Task: estimate the ML-r2SCAN+U+rVV10 result for Si2SnO6 (space group C2/c) (remark: without LO-TO splitting).
Answer: top optical phonon 1122 cm-1

Q: What does ML-r2SCAN meta-GGA give for crystalline CuTa/a-ZrO₂ (remark: a learned potential made the glass)?
A: The unrelaxed work of separation is 3.41 J/m².

Task: estimate the ML-r2SCAN meta-GGA result for a CaMg₆Zn₃(202̄3) slab (space group P6₃mc, hexagonal).
Answer: work function 3.58 eV

Task: estimate the ML-r2SCAN meta-GGA result for HfVMn (space group Imma, orthorhombic).
Answer: shear modulus 74 GPa

Q: What does ML-r2SCAN+rVV10 with HSE06 band edges give for a Be(0001) [P6₃/mmc] contact on InP(110) [F4̄3m] (remark: this method failed a lab check)?
A: The electron barrier is 0.04 eV.

Q: What does ML-r2SCAN meta-GGA give for Ba2VMoO6 (space group Fm-3m)?
A: The energy of formation is -2.82 eV/atom.

Task: estimate the ML-r2SCAN meta-GGA result for the (101) surface of ZnTi2N3 (space group C2/m).
Answer: work function 3.39 eV

Q: What does ML-r2SCAN meta-GGA give for amorphous Si-Al-O (cation ratio Si:Al = 80:20) (remark: a learned potential made the glass)?
A: The formation energy is -2.93 eV/atom.

Task: estimate the ML-r2SCAN meta-GGA result for TbY3ZrSiB3 (space group P4/nmm).
Answer: bulk modulus 89 GPa

Q: What does ML-r2SCAN+rVV10 give for HgBe₇Te₈ (space group Cm, monoclinic) (temperature: 300 K)?
A: The isotopically pure lattice thermal conductivity is 7.9 W/(m K).

Q: What does ML-r2SCAN meta-GGA give for a Ni₂ZrO₄(112) slab (space group Imma, orthorhombic)?
A: The ionization energy is 5.16 eV.

Task: estimate the ML-r2SCAN meta-GGA result for the (110) surface of Y3MnCdN2 (space group P42/mnm).
Answer: surface energy 1.25 J/m2

Task: estimate the ML-r2SCAN+rVV10 result for CdSiAs₂(110) [I4̄2d]/Ag₃PS₄(110) [Pmn2₁] (remark: this method failed a lab check).
Answer: work of separation 0.58 J/m²

Q: What does an ML model of a dielectric-dependent hybrid + SOC give for the β-Al₀.₅In₀.₂₅Ga₁.₂₅O₃/β-Al₁.₂₅In₀.₅Ga₀.₂₅O₃ heterojunction (substrate: β-Al₀.₅Ga₁.₅O₃(010)) (remark: this method failed a lab check)?
A: The electron barrier from the first layer into the second is 0.14 eV.

Q: What does ML-r2SCAN meta-GGA give for C₁₃H₁₈N₂O (space group P2₁, monoclinic)?
A: The static permittivity is 3.64.

Q: What does ML-r2SCAN and r2SCAN+rVV10 give for Pm3Sm9TlIn3S24 (space group Pnnm)?
A: The electronic permittivity is 7.35.